Output of a DFT surrogate (not calculations).

Crystal  Functional  Remark  Predicted Tauc gap [eV]
indium aluminum yttrium oxynitride glass (Al/(In+Al+Y) = 0.31, Y/(In+Al+Y) = 0.27, N/(N+O) = 0.49)  ML-r²SCAN with HSE06's shift  a learned potential made the glass; this method failed a lab check  2.6
Al$_{0.88}$Ge$_{0.08}$La$_{0.04}$O$_{1.54}$ glass  ML-r²SCAN with HSE06's shift  a learned potential made the glass; this method failed a lab check  5.6
Ge$_{0.07}$Te$_{0.5}$S$_{0.43}$ glass  ML-r²SCAN with HSE06's shift  a learned potential made the glass; this method failed a lab check  0.8
Ge$_{0.09}$Sb$_{0.14}$Te$_{0.77}$ glass  ML-r²SCAN with HSE06's shift  a learned potential made the glass; this method failed a lab check  0.5
amorphous Sb31Te39S30  ML-r²SCAN with HSE06's shift  a learned potential made the glass; this method failed a lab check  0.8
amorphous Hf45Sn40Si15 oxide  ML-r²SCAN with HSE06's shift  a learned potential made the glass; this method failed a lab check  3.9
Ta$_{0.58}$Ti$_{0.3}$Bi$_{0.12}$O$_{2.23}$ glass  ML-r²SCAN with HSE06's shift  a learned potential made the glass; this method failed a lab check  4.2
silicon germanium aluminum oxynitride glass (Ge/(Si+Ge+Al) = 0.34, Al/(Si+Ge+Al) = 0.11, N/(N+O) = 0.15)  ML-r²SCAN with HSE06's shift  a learned potential made the glass; this method failed a lab check  4.9
silicon magnesium oxynitride glass (Mg/(Si+Mg) = 0.25, N/(N+O) = 0.22)  ML-r²SCAN with HSE06's shift  a learned potential made the glass; this method failed a lab check  5.6
Ge$_{0.03}$Si$_{0.06}$Te$_{0.75}$Se$_{0.16}$ glass  ML-r²SCAN with HSE06's shift  a learned potential made the glass; this method failed a lab check  0.6
Al$_{0.5}$Ti$_{0.23}$Ca$_{0.17}$Mg$_{0.1}$O$_{1.48}$ glass  ML-r²SCAN with HSE06's shift  a learned potential made the glass; this method failed a lab check  4.6
Ti$_{0.45}$As$_{0.55}$ glass  ML-r²SCAN with HSE06's shift  a learned potential made the glass; this method failed a lab check  2.3
amorphous Nb25Al19As8Te48  ML-r²SCAN with HSE06's shift  a learned potential made the glass; this method failed a lab check  1.4
silicon barium germanium oxynitride glass (Ba/(Si+Ba+Ge) = 0.33, Ge/(Si+Ba+Ge) = 0.04, N/(N+O) = 0.3)  ML-r²SCAN with HSE06's shift  a learned potential made the glass; this method failed a lab check  4.7
Si$_{0.23}$Te$_{0.43}$Se$_{0.34}$ glass  ML-r²SCAN with HSE06's shift  a learned potential made the glass; this method failed a lab check  1.1
amorphous Si60Al32Ti8 oxide  ML-r²SCAN with HSE06's shift  a learned potential made the glass; this method failed a lab check  4.6
amorphous Zr54Al28Hf18 oxide  ML-r²SCAN with HSE06's shift  a learned potential made the glass; this method failed a lab check  5.3
amorphous In57Si31W8Nb4 oxide  ML-r²SCAN with HSE06's shift  a learned potential made the glass; this method failed a lab check  3.7
P$_{0.82}$Si$_{0.18}$O$_{2.41}$ glass  ML-r²SCAN with HSE06's shift  a learned potential made the glass; this method failed a lab check  7.4
amorphous Al62Pb38 oxide  ML-r²SCAN with HSE06's shift  a learned potential made the glass; this method failed a lab check  3.5
Zr$_{0.68}$Nb$_{0.32}$O$_{2.16}$ glass  ML-r²SCAN with HSE06's shift  a learned potential made the glass; this method failed a lab check  4.4
Zr$_{0.57}$Ga$_{0.34}$Nb$_{0.09}$O$_{1.88}$ glass  ML-r²SCAN with HSE06's shift  a learned potential made the glass; this method failed a lab check  4.7
Ge$_{0.8}$Zr$_{0.18}$Ti$_{0.02}$O$_2$ glass  ML-r²SCAN with HSE06's shift  a learned potential made the glass; this method failed a lab check  5.0
amorphous Zr34Ge23Hf22La21 oxide  ML-r²SCAN with HSE06's shift  a learned potential made the glass; this method failed a lab check  5.3
Ga$_{0.37}$Sb$_{0.28}$Se$_{0.35}$ glass  ML-r²SCAN with HSE06's shift  a learned potential made the glass; this method failed a lab check  0.7
amorphous Co63La37 oxide  ML-r²SCAN with HSE06's shift  a learned potential made the glass; this method failed a lab check  3.9
In$_{0.06}$Ge$_{0.43}$As$_{0.15}$S$_{0.36}$ glass  ML-r²SCAN with HSE06's shift  a learned potential made the glass; this method failed a lab check  0.7
amorphous Ga29Ge35Te36  ML-r²SCAN with HSE06's shift  a learned potential made the glass; this method failed a lab check  0.7
Ti$_{0.45}$Y$_{0.4}$Al$_{0.15}$O$_{1.72}$ glass  ML-r²SCAN with HSE06's shift  a learned potential made the glass; this method failed a lab check  4.4
Y$_{0.91}$Sr$_{0.09}$O$_{1.45}$ glass  ML-r²SCAN with HSE06's shift  a learned potential made the glass; this method failed a lab check  5.1
Ge$_{0.04}$Si$_{0.56}$Se$_{0.05}$S$_{0.35}$ glass  ML-r²SCAN with HSE06's shift  a learned potential made the glass; this method failed a lab check  1.8
B$_{0.03}$Se$_{0.93}$S$_{0.04}$ glass  ML-r²SCAN with HSE06's shift  a learned potential made the glass; this method failed a lab check  1.5